Estimated by a model fitted to DFT

Within ML-predicted r²SCAN+rVV10, hexagonal TaB2(0001) with a cubic LaNi2(110) overlayer is found to have a work of separation of 4.29 J/m².
Within ML-predicted r²SCAN+rVV10, orthorhombic YSi(001) with an orthorhombic IrSi(101) overlayer is found to have a work of separation of 2.55 J/m².
P4/mmm FePd(001) on F-43m CdS(100) was studied in ML-predicted r²SCAN+rVV10 (remark: this method failed a lab check: work of separation), where its work of separation equals 2.57 J/m².
Fd-3m YPt2(111) on Pm-3m TiIr3(100) was studied in ML-predicted r²SCAN+rVV10, where its work of separation equals 4.49 J/m².
Within ML-predicted r²SCAN+rVV10, antifluorite Li2O(111) with a trigonal CaO2H2(0001) overlayer is found to have a work of separation of 0.5 J/m².
Within ML-predicted r²SCAN+rVV10, Fdd2 Y3Ge5(011) on Pnma Nb2C(011) is found to have a work of separation of 2.9 J/m².
fluorite-type DyH2(111) with an orthorhombic MoP2(021) overlayer was studied in ML-predicted r²SCAN+rVV10, where its work of separation equals 2.06 J/m².
P63/mmc Mo2GaC(0001) on I4/mmm Sr2ZnN2(110) was studied in ML-predicted r²SCAN+rVV10 (remark: this method failed a lab check: work of separation), where its work of separation equals 2.98 J/m².